formula & theory & remark & predicted optical band gap (Tauc) [eV] \\
\hline
melt-quenched amorphous GaSbTe (atomic ratio Ga:Sb:Te = 14:16:70) & ML-r²SCAN with HSE06's shift & a learned potential made the glass; this method failed a lab check & 0.67 \\